Calculated results with some random noise added

With approximate HSE06, we obtain for N on O's site next to Y on Hf's site in HfZrO4 (Pc) (an ordered alloy) a charge-conserving binding energy for N_O(+1) + Y_Hf(-1) → N_O–Y_Hf(0) of 0.68 eV.

With approximate HSE06, we obtain for a complex of the Ti_In substitutional defect and substitutional Ga on the In site at nearest-neighbour separation in bixbyite In2O3 a binding energy (positive if they attract) (Fermi level at mid-gap) of 0.18 eV.

Calculations on a nearest-neighbor pair of Ge replacing a Si atom and Al substituting for Si in 4H-SiC (P63mc) with approximate HSE06 yield a defect-pair binding energy for Al_Si(0) + Ge_Si(0) → Al_Si–Ge_Si(0) of -0.02 eV.

Calculations on the Nb-on-Hf substitution in the first coordination shell of S occupying one O site in monoclinic HfO2 with approximate HSE06 (remark: a level of Nb_Hf–S_O may be missing) yield a binding energy associated with Nb_Hf(+1) + S_O(+4) → Nb_Hf–S_O(+5) of -0.43 eV.

Calculations on the Mg_Si-N_O pair in alpha-quartz SiO2 (P3221) with approximate HSE06 (remark: Mg_Si–N_O can rearrange into a lower defect) yield a stabilization energy of the pair in Mg_Si(-2) + N_O(0) → Mg_Si–N_O(-2) of -0.49 eV.

Calculations on substitutional Nb on the Zr site paired with the Hf_Zr substitutional defect at nearest-neighbour distance in monoclinic ZrO2 (P21/c) with approximate HSE06 yield a E_B (neutral) of -0.02 eV.

Calculations on a nearest-neighbor pair of the O vacancy and a Sn_Ga substitution in crystalline InGaZnO4, with Ga and Zn ordered in rows with approximate HSE06 yield a binding energy (positive if they attract) (Sn_Ga(+1) + v_O(+2) → Sn_Ga–v_O(+3)) of -1.36 eV.

With approximate HSE06, we obtain for the 1NN complex of substitutional O on the C site with substitutional Mg on the C site in diamond a binding energy for E_F pinned at the conduction band's bottom of 3.5 eV.

Calculations on Be at an Al site next to substitutional Ge on the Al sublattice in w-AlN with approximate HSE06 yield a neutral binding energy of 4.52 eV.

Calculations on one H atom in an interstitial position in the first coordination shell of As at a site normally held by B in cubic BAs (F-43m) with approximate HSE06 yield a binding energy in the neutral charge state of 1.71 eV.

With approximate HSE06, we obtain for the nearest-neighbour pair of the Si-on-Al substitution and the Zn_Al substitutional defect in α-Al2O3 a complex binding energy, Si_Al(+1) + Zn_Al(0) → Si_Al–Zn_Al(+1) of 0.1 eV.

With approximate HSE06, we obtain for a Zn atom occupying a Si site beside Zn on the Si site in silicon a pair binding energy (Zn_Si(0) + Zn_Si(0) → Zn_Si–Zn_Si(0)) of 1.77 eV.

With approximate HSE06, we obtain for B on Si's site next to P on Si's site in orthorhombic Si2N2O a binding energy (positive if they attract) (B_Si(-1) + P_Si(+1) → B_Si–P_Si(0)) of 0.98 eV.

Calculations on a nearest-neighbor pair of a hydrogen atom at an interstitial site and phosphorus in place of one germanium atom in zinc-blende SiGe (an ordered alloy) with approximate HSE06 yield an association energy for P_Ge(+1) + H_i(-1) → P_Ge–H_i(0) of 0.86 eV.

Calculations on the Fe_Ti-V_O complex in tetragonal SrTiO3 with approximate HSE06 (remark: sensitive to the host's soft mode; the perfect host can distort, which the reference lacks) yield a binding energy (positive if they attract) (between neutral defects) of 2.81 eV.

With approximate HSE06, we obtain for the nearest-neighbour pair of one N atom in place of a host O atom and F on the O sublattice in rock-salt MgO a binding energy for F_O(+1) + N_O(-1) → F_O–N_O(0) of 0.79 eV.